Within ML-r2SCAN with spin–orbit coupling, Te₈H₇F₃O (P2₁/c) is found to have a spin-splitting energy ΔE (VB) of 0.00 meV. Within ML-r2SCAN with spin–orbit coupling, Al₂ZrO₅ (C2/c) is found to have a spin-splitting energy ΔE (VB) of 0.00 meV. Within ML-r2SCAN with spin–orbit coupling, RbUTaO₆ (Imma) is found to have a spin-splitting energy ΔE (VB) of 0.00 meV. Within ML-r2SCAN with spin–orbit coupling, La2Bi2TeS3O2 (P4/nmm) is found to have a spin-splitting energy ΔE (VB) of 0.00 meV. Within ML-r2SCAN with spin–orbit coupling, RbTaBr₃Cl₃ (R3m) is found to have a spin-splitting energy ΔE (VB) of 0.02 meV. Within ML-r2SCAN with spin–orbit coupling, NbPO5 (P4/nmm) is found to have a spin-splitting energy ΔE (VB) of 0.00 meV. La3CdH6C4O15 (P-1) was studied in ML-r2SCAN with spin–orbit coupling, where its spin-splitting energy ΔE (VB) equals 0.00 meV. Within ML-r2SCAN with spin–orbit coupling, Pb4O2SBr2 (C2/m) is found to have a spin-splitting energy ΔE (VB) of 0.00 meV. Within ML-r2SCAN with spin–orbit coupling, CaPbSe₂ (R-3m) is found to have a spin-splitting energy ΔE (VB) of 0.00 meV. Within ML-r2SCAN with spin–orbit coupling, KClO₂ (Cmcm) is found to have a spin-splitting energy ΔE (VB) of 0.00 meV. Within ML-r2SCAN with spin–orbit coupling, Th₃BeTe₄S₃ (P3m1) is found to have a spin-splitting energy ΔE (VB) of 5.92 meV. Within ML-r2SCAN with spin–orbit coupling, C₆Na₂O₂Cl₄ (P2₁/c) is found to have a spin-splitting energy ΔE (VB) of 0.00 meV. AlSi₂Ge₂Os (P2₁/c) was studied in ML-r2SCAN with spin–orbit coupling, where its spin-splitting energy ΔE (VB) equals 0.00 meV. Li₂BaZrF₈ (I-4) was studied in ML-r2SCAN with spin–orbit coupling, where its spin-splitting energy ΔE (VB) equals 3.57 meV. Within ML-r2SCAN with spin–orbit coupling, K₆HfAu₆S₈ (P6₃/mmc) is found to have a spin-splitting energy ΔE (VB) of 0.00 meV. Within ML-r2SCAN with spin–orbit coupling, Tl₃Y₂ScSe₆ (C2/m) is found to have a spin-splitting energy ΔE (VB) of 0.00 meV.